Surrogate-model predictions (not simulated directly)

compound; symmetry; system; method; remark; result
NaN3 (01-12) [R-3m] on Hf (0001) [P63/mmc]; -; -; ML-r2SCAN+rVV10; this method failed a lab check; interfacial work of separation 2.64 J/m²
BaSe; Fm-3m; K_Ba center; ML-r2SCAN+rVV10 with HSE06 band edges; further charges may be stable; E(0/1-) - E_VBM 0.32 eV
(010)-oriented Ti3Hf2GeO12 surface; Pc; -; ML-r²SCAN; -; surface energy per unit area 1.29 J/m²
PtZnMgO4; P-1; Zn_Mg + Mg_Zn antisite pair, charge: 0; ML-r²SCAN; -; E_f (close antisite pair) 0.08 eV
1L MoS2 on a Cu3Au (111) electrode; -; -; ML-r2SCAN+rVV10 with HSE06 band edges; this method failed a lab check; φBn 0.50 eV
Sb6MoO12; Cmmm; -; ML-r2SCANh; without LO-TO splitting; ω_max(Γ) 856 cm^-1
Sn2ZrO6; Pnma; -; ML-HSE; -; low-frequency dielectric constant 16.1
Li4BaF6; R-3c; (12-32) surface; ML-r2SCAN+rVV10; -; surface energy per unit area 0.57 J/m²
face-centered cubic Pt; -; In in dilute solid solution; ML-r²SCAN; -; ΔH_sol (elemental solute reference) -1.69 eV
fcc Ga; -; Ca in dilute solid solution; ML-r²SCAN; -; ΔH_sol (elemental solute reference) -0.78 eV
Ru; P63/mmc; Ga in dilute solid solution; ML-r²SCAN; -; ΔH_sol (elemental solute reference) -0.06 eV
SnY; I41/amd; -; ML-r²SCAN; -; G-modulus 36.5 GPa
a-S-Sb-Ga (33 at.% Sb and 19 at.% Ga, balance S); -; -; ML-HSE; a learned potential made the glass; estimated Eg excluding tail states 1.84 eV
Ga0.125Al0.875Sb/In0.25Al0.75P0.4375Sb0.5625 interface, pseudomorphic on In0.75Al0.25As(001); -; -; ML-HSE06 + SOC; this method failed a lab check; conduction band offset (second layer relative to the first layer) -0.18 eV
ScNbAlN3; P-1; at 300 K; ML-r²SCAN; -; isotopically pure lattice thermal conductivity 21.4 W/(m K)
Au3Zn4Rb3S3Cl10; P212121; -; ML-r2SCAN+rVV10; -; CBM effective mass 1.93 m_0
Mg2(BO3)F; Pnma; -; ML-r2SCAN and HSE06; -; electronic contribution to the dielectric constant 2.46
ordered Ba0.75Sr0.25Zn; P4/mmm; -; ML-r²SCAN; -; free-carrier plasma frequency 4.02 eV
Ba3P4 (010) [Fdd2]/InP (111)B [F-43m] heterostructure, lattice match 2; -; -; ML-r2SCAN+rVV10 with HSE06 band edges; -; valence band offset (film relative to the substrate) 0.26 eV
amorphous Co-Zr-P-B alloy (13 at.% Zr, 10 at.% P and 4 at.% B, balance Co); -; -; ML-r²SCAN; "a learned potential made the glass; the modulus is about 15% above a fully relaxed glass's"; Young's modulus 149 GPa
a-Si-N-H-Mg (23 at.% N, 22 at.% H and 18 at.% Mg, balance Si, 2.011 g/cc); -; -; ML-r²SCAN; a learned potential made the glass; dielectric constant κ (static) 9.1
amorphous Zn44In29Hf27 oxide; -; -; ML-r2SCAN+rVV10; a learned potential made the glass; Young's modulus 110 GPa
GeC; P63mc; v_Ge center, in the growth that favours it most; ML-r2SCAN with HSE06 band edges; further charges may be stable; defect formation energy E^f for a mid-gap Fermi level 5.83 eV
Mo2V5Y; I4/mmm; -; ML-r²SCAN; -; ΔEf 0.10 eV atom⁻¹